Approximate values: calculated results with some random noise added.

Method: approximate r2SCAN; property: solute partitioning energy from silicon into Si0.5Ge0.5; structure: Be in place of Ge or Si at the interface of Si0.5Ge0.5 on Si(111) (1.95×10¹⁴ per cm²) (remark: the alloy is an ordered stand-in); value: about -0.6 eV.
If you need the solute partitioning energy from silicon into Si0.5Ge0.5 for Si0.5Ge0.5 on (110) Si with N substitution for either Ge or Si at the interface (incorporated dose: 1.19x10^14 at/cm2) (remark: another sort of site lies lower; the alloy is an ordered stand-in), approximate HSE06 gives -0.12 eV.
The value we adopt for the approximate HSE06 dopant energy in bulk In0.25Ga0.75As relative to bulk GaAs of carbon occupying the arsenic site at the boundary between the In0.25Ga0.75As layer and the underlying GaAs(001) (incorporated dose: 1.56x10^14 at/cm2) is -0.16 eV.
In the case of O as an interstitial at the interface of Si0.5Ge0.5 on Si(111) (1.95×10¹⁴ per cm²) (remark: the alloy is an ordered stand-in), the solute partitioning energy from silicon into Si0.5Ge0.5 from approximate HSE06 is -0.37 eV.
For the Be-for-Ga or Be-for-In substitution at the heterointerface of In0.25Ga0.75As on (001)-oriented GaAs (incorporated dose: 1.56x10^14 at/cm2), approximate r2SCAN gives the dopant energy in bulk In0.25Ga0.75As relative to bulk GaAs as -0.09 eV.
We consider the Sb-for-As or Sb-for-P substitution at the heterointerface of In0.5Ga0.5P on (001)-oriented GaAs (incorporated dose: 1.56x10^14 at/cm2), for which the approximate HSE06 dopant energy in bulk In0.5Ga0.5P relative to bulk GaAs is 0.1 eV.
Property: dopant energy in bulk Ge relative to bulk Si0.25Ge0.75; system: substitutional As on Ge or Si sites at the Ge/Si0.25Ge0.75(001) interface (incorporated dose: 1.59x10^14 at/cm2) (remark: the alloy is an ordered stand-in); approximate HSE06 value: about 0.07 eV.
Result for Si0.75Ge0.25 on (110) Si with C substitution for either Ge or Si at the interface (incorporated dose: 1.19x10^14 at/cm2) (remark: the alloy is an ordered stand-in), approximate HSE06 level, solute partitioning energy from silicon into Si0.75Ge0.25: about -0.03 eV.
This section concerns the C-for-As or C-for-P substitution at the heterointerface of In0.5Al0.5As on (001)-oriented InP (incorporated dose: 1.43x10^14 at/cm2), whose dopant energy in bulk In0.5Al0.5As relative to bulk InP in approximate HSE06 is -0.53 eV.
We report the approximate r2SCAN dopant energy in bulk Ge relative to bulk Si0.25Ge0.75 for substitutional P on Ge or Si sites at the Ge/Si0.25Ge0.75(001) interface (incorporated dose: 1.59x10^14 at/cm2) (remark: the alloy is an ordered stand-in) as 0.1 eV.
Property: dopant energy in bulk In0.5Ga0.5P relative to bulk GaAs; system: Cd in place of Ga or In at the interface of In0.5Ga0.5P on GaAs(001) (1.56×10¹⁴ per cm²); approximate HSE06 value: about 0.1 eV.
